According to ML-DFT-r2SCAN, Hf2Nb4In3C3 [C2/c] has a Drude plasma frequency calculated with r2SCAN of 3.06 eV.

At the ML-DFT-r2SCAN level, LiRhCuSb [Amm2] shows a plasma frequency ω_p of 5.23 eV.

According to ML-DFT-r2SCAN, CaNi2In2 [C2/m] has a plasma frequency ω_p of 4.61 eV.

At the ML-DFT-r2SCAN level, Ba3Pt2Ag2Cu4 [P-3m1] shows a plasma frequency ω_p of 3.70 eV.

At the ML-DFT-r2SCAN level, Ba2AuPd4Ge3 [P-4m2] shows a plasma frequency ω_p of 4.23 eV.

At the ML-DFT-r2SCAN level, La2CuGa4Al3 [P-4m2] shows a plasma frequency ω_p of 3.29 eV.

According to ML-DFT-r2SCAN, Na4Rh2Al3 [C2/m] has a plasma frequency ω_p of 3.96 eV.

According to ML-DFT-r2SCAN, Au2MnPt3Al4 [P-4m2] has a plasma frequency ω_p of 4.80 eV.

According to ML-DFT-r2SCAN, Zn5F [Cmmm] has a plasma frequency ω_p of 7.23 eV.

According to ML-DFT-r2SCAN, Ba7RaPd3Au6 [C2/m] has a plasma frequency ω_p of 2.26 eV.

According to ML-DFT-r2SCAN, FeV3C2Ge2 [P4/m] has a plasma frequency ω_p of 2.60 eV.

At the ML-DFT-r2SCAN level, In14BiSb [Amm2] shows a plasma frequency ω_p of 5.74 eV.

At the ML-DFT-r2SCAN level, Y2W2Si2C [C2/m] shows a plasma frequency ω_p of 2.54 eV.

According to ML-DFT-r2SCAN, ZrPdZnGa [P3m1] has a plasma frequency ω_p of 4.01 eV.

At the ML-DFT-r2SCAN level, Ni6GeGa2 [Immm] shows a plasma frequency ω_p of 3.52 eV.

At the ML-DFT-r2SCAN level, AlNi6Zn2 [Fmmm] shows a plasma frequency ω_p of 4.79 eV.

According to ML-DFT-r2SCAN, BaAl4Ga4Pd2Pt2 [P1] has a plasma frequency ω_p of 4.21 eV.

At the ML-DFT-r2SCAN level, CaGaSb2 [Cm] shows a plasma frequency ω_p of 3.69 eV.

According to ML-DFT-r2SCAN, Sn4Mg5Zn [P4/mmm] has a plasma frequency ω_p of 8.62 eV.

According to ML-DFT-r2SCAN, Mg2AgAu2 [P4/mbm] has a plasma frequency ω_p of 6.74 eV.

According to ML-DFT-r2SCAN, NbMn2AlC2 [P6_3/mmc] has a plasma frequency ω_p of 2.64 eV.

At the ML-DFT-r2SCAN level, Ir5Ge2In2 [C2/m] shows a plasma frequency ω_p of 3.65 eV.

According to ML-DFT-r2SCAN, CeRu2In2 [I4/mmm] has a plasma frequency ω_p of 3.11 eV.

At the ML-DFT-r2SCAN level, GaPd5Sn [P4/mmm] shows a plasma frequency ω_p of 5.04 eV.